Estimated by a model fitted to DFT

estimated r²SCAN+rVV10 gives zinc metatitanate (10-14) [R-3]/zirconia(110) [Pca21] a work of separation of 1.99 J/m².
estimated r²SCAN+rVV10 predicts that TbMg(110) [Pm-3m]/titanium dioxide (101) [I41/amd] (remark: this method failed a lab check: work of separation) has a work of separation of 2.44 J/m².
estimated r²SCAN+rVV10 gives niobium-germanium(100) [Pm-3n]/calcium hydride chloride (001) [P4/nmm] (remark: this method failed a lab check: work of separation) a work of separation of 0.65 J/m².
estimated r²SCAN+rVV10 gives P4/mmm MnPd(001) on R-3m Sr2NI(0001) (remark: this method failed a lab check: work of separation) a work of separation of 0.59 J/m².
estimated r²SCAN+rVV10 predicts that Fm-3m TiN(100) on Pnnm OsP2(010) (remark: this method failed a lab check: work of separation) has a work of separation of 1.67 J/m².
estimated r²SCAN+rVV10 gives ruthenium(10-11) [P63/mmc]/hafnium dodecaboride (111) [Fm-3m] a work of separation of 5.96 J/m².
estimated r²SCAN+rVV10 gives Fm-3m Ir(100) on Fm-3m ScB12(100) a work of separation of 5.54 J/m².
estimated r²SCAN+rVV10 predicts that VIr3(111) [Pm-3m]/Nb6C5(021) [C2/m] has a work of separation of 4.03 J/m².
estimated r²SCAN+rVV10 gives R-3m PdCoO2(0001) on Pm-3n Nb3Te(111) a work of separation of 4.78 J/m².
estimated r²SCAN+rVV10 predicts that Te2SO7(110) [Pmn21]/germanium dioxide (100) [P42/mnm] has a work of separation of 0.49 J/m².
estimated r²SCAN+rVV10 gives Fdd2 Y3Ge5(010) on Pnma PtSi(011) a work of separation of 1.83 J/m².
estimated r²SCAN+rVV10 predicts that thallium bromide (100) [Pm-3m]/tungsten disulfide (0001) [P63/mmc] has a work of separation of 0.21 J/m².
estimated r²SCAN+rVV10 predicts that nickel subsulfide (10-11) [R32]/ditungsten boride (001) [I4/mcm] has a work of separation of 3.9 J/m².
estimated r²SCAN+rVV10 gives chromium monoboride (111) [Cmcm]/magnesium oxide (100) [Fm-3m] (remark: this method failed a lab check: work of separation) a work of separation of 0.74 J/m².
estimated r²SCAN+rVV10 gives tantalum nitride (100) [Fm-3m]/InGaSb2(100) [P-4m2] [zincblende (110)] (remark: this method failed a lab check: work of separation) a work of separation of 1.12 J/m².
estimated r²SCAN+rVV10 predicts that P6/mmm TaB2(0001) on Fd-3m YPt2(100) has a work of separation of 4.34 J/m².
estimated r²SCAN+rVV10 gives thallium bismuth telluride (10-14) [R-3m]/AgScSe2(10-10) [P-3m1] a work of separation of 0.46 J/m².
estimated r²SCAN+rVV10 gives calcium cyanamide (11-20) [R-3m]/silicon(110) [Fd-3m] a work of separation of 1.15 J/m².
estimated r²SCAN+rVV10 predicts that Li(110) on MgB2(10−11) (aluminium diboride structure) (remark: this method has passed no lab check, and failed one on pairs that react) has a work of separation of 1.83 J/m².
estimated r²SCAN+rVV10 predicts that dititanium oxide (01-11) [P-3m1]/ruthenium(0001) [P63/mmc] has a work of separation of 4.52 J/m².
estimated r²SCAN+rVV10 predicts that Nb3B4(001) [Immm]/Zr2Se(100) [Pnnm] has a work of separation of 2.68 J/m².
estimated r²SCAN+rVV10 gives iridium(111) [Fm-3m]/lanthanum aluminate (0001) [R-3c] (remark: this method failed a lab check: work of separation) a work of separation of 1.14 J/m².
estimated r²SCAN+rVV10 gives yttrium monoselenide (100) [Fm-3m]/zirconium monogermanide (001) [Pnma] a work of separation of 1.57 J/m².
estimated r²SCAN+rVV10 predicts that sodium(110) bonded to V-terminated vanadium aluminum carbide (0001) (remark: this method has passed no lab check, and failed one on pairs that react) has a work of separation of 1.49 J/m².
estimated r²SCAN+rVV10 predicts that LaNi2(100) [Fd-3m]/iron diarsenide (101) [Pnnm] (remark: this method failed a lab check: work of separation) has a work of separation of 2.64 J/m².
estimated r²SCAN+rVV10 gives TaMoN(001) [P4/nmm]/cobalt(100) [Fm-3m] a work of separation of 2.59 J/m².
estimated r²SCAN+rVV10 predicts that tungsten(100) [Im-3m]/zirconium tritelluride (001) [P21/m] has a work of separation of 2.24 J/m².
estimated r²SCAN+rVV10 gives diyttrium carbide (0001) [R-3m]/erbium(0001) [P63/mmc] a work of separation of 2.19 J/m².
estimated r²SCAN+rVV10 gives tantalum nitride (10-10) [P-6m2]/KLaTe2(01-12) [R-3m] (remark: this method failed a lab check: work of separation) a work of separation of 0.4 J/m².
estimated r²SCAN+rVV10 predicts that P63/mmc Pt2Si3(10-10) on Pa-3 PdAs2(100) has a work of separation of 1.61 J/m².
estimated r²SCAN+rVV10 predicts that P63/mmc Ti3Al(10-10) on Cmcm Zr3AlN(010) has a work of separation of 4.22 J/m².
estimated r²SCAN+rVV10 gives terbium arsenide (100) [Fm-3m]/Al5C3N(0001) [P63/mmc] (remark: this method failed a lab check: work of separation) a work of separation of 0.73 J/m².